Machine-learning estimates for real and hypothetical materials.

- K₂CaMg₂ThN₄ in P3̄m1, no. 164, (011̄2) face: ML-r2SCAN+rVV10 ionization potential (IP) 2.28 eV
- InGa4S5 in Pnnm, (001) surface: ML-r2SCAN+rVV10 ionization potential (IP) 5.87 eV
- Rb₅SnF₄ in I4̄, no. 82, (100) face: ML-r2SCAN ionization potential (IP) 2.42 eV
- Rb₈MgCr₁₂Ni₇O₄₈ in C2/c, no. 15, (021) face: ML-r2SCAN+U ionization potential (IP) 6.08 eV
- LiAlSb₄O₈ in P4̄b2, no. 117, (100) face: ML-r2SCAN ionization potential (IP) 5.98 eV
- Sn₂O₃ in R3̄, no. 148, (0001) face: ML-r2SCAN+rVV10 ionization potential (IP) 5.61 eV
- AlN in R3̄, no. 148, (112̄0) face: ML-r2SCAN ionization potential (IP) 5.43 eV
- Ag₂AuPS₄ in P2₁/c, no. 14, (100) face: ML-r2SCAN ionization potential (IP) 5.80 eV
- Ca3TeSe2 in Cc, (010) surface: ML-r2SCAN+rVV10 ionization potential (IP) 5.31 eV
- Li2YSiN3 in C2/m, (001) surface: ML-r2SCAN ionization potential (IP) 3.51 eV
- ZnSr2O3 in P-3m1, (0001) surface: ML-r2SCAN ionization potential (IP) 5.07 eV
- Li2B3O4N in Pm, (001) surface: ML-r2SCAN ionization potential (IP) 5.69 eV